Learned estimates of DFT results (not calculations):

According to ML-r²SCAN+rVV10, LaY₂ScSe₆ (R3) has an electron effective mass m* of 2.17 m₀.

At the ML-DFT-r2SCAN level, TcSF2 (Pnna) shows an electron effective mass m* of 3.7 m₀.

According to ML-r²SCAN+rVV10, ScSbO₄ (I4₁/a) has an electron effective mass m* of 0.49 m₀.

According to ML-DFT-r2SCAN, H₂₇C₃₈N₅O₁₀ (Pc) has an electron effective mass m* of 10.8 m₀.

At the ML-DFT-r2SCAN level, BaZn(OH)₄·H₂O (P1̄) shows an electron effective mass m* of 0.47 m₀.

At the ML-r²SCAN+rVV10 level, SeYbI₄ (P2/m) shows an electron effective mass m* of 1.50 m₀.

At the ML-r²SCAN+rVV10 level, NH₄Na(H₂PO₄)₂ (P2₁/c) shows an electron effective mass m* of 0.53 m₀.

At the ML-r²SCAN+rVV10 level, Rb₂PmReI₂Br₇ (P1̄) shows an electron effective mass m* of 6.3 m₀.

According to ML-r²SCAN+rVV10, K₇O₂H₃ (P2₁2₁2) has an electron effective mass m* of 0.64 m₀.

According to ML-r²SCAN+rVV10, KLiBeBr₄ (P2₁/m) has an electron effective mass m* of 0.38 m₀.

At the ML-DFT-r2SCAN level, Ag₁₄GePtF₂₄ (P1̄) shows an electron effective mass m* of 3.1 m₀.

At the ML-r²SCAN+rVV10 level, Sr₂CaTe₃ (Immm) shows an electron effective mass m* of 0.36 m₀.

At the ML-r²SCAN+rVV10 level, Na₂Sn(OH)₆ (sodium hexahydroxostannate) (P3̄) shows an electron effective mass m* of 0.47 m₀.

According to ML-r²SCAN+rVV10, C₂H₆OS (P2₁/c) has an electron effective mass m* of 1.68 m₀.

According to ML-r²SCAN+rVV10, C₁₂H₂₂Cl₂CaN₁₀O₆ (P1̄) has an electron effective mass m* of 9.8 m₀.

According to ML-DFT-r2SCAN, BaAg₂SnS₄ (C2) has an electron effective mass m* of 0.30 m₀.

According to ML-r²SCAN+rVV10, CsBiO₂ (P4/nmm) has an electron effective mass m* of 0.50 m₀.

According to ML-r²SCAN+rVV10, SrSnTe₃ (P2₁/c) has an electron effective mass m* of 0.60 m₀.

According to ML-DFT-r2SCAN, LiBaAgSiS4 (I-4) has an electron effective mass m* of 0.42 m₀.

According to ML-r²SCAN+rVV10, K₅LiIn₂NHS₅ (Cc) has an electron effective mass m* of 0.41 m₀.

According to ML-r²SCAN+U+rVV10, Cs8SrMn3Ge4Br24 (P-1) has an electron effective mass m* of 0.83 m₀.

According to ML-r²SCAN+U+rVV10, Ca₂TiOF₆ (P1̄) has an electron effective mass m* of 20.2 m₀.

At the ML-DFT-r2SCAN level, LiBiSeTe (R3m) shows an electron effective mass m* of 0.231 m₀.

At the ML-DFT-r2SCAN level, Ge3Si2O(AsO4)6 (P-31c) shows an electron effective mass m* of 0.51 m₀.